ML-r²SCAN gives Ag4ZnF6 (P4/mnc, tetragonal) (remark: without LO-TO splitting) a highest Γ-point phonon frequency of 448 1/cm.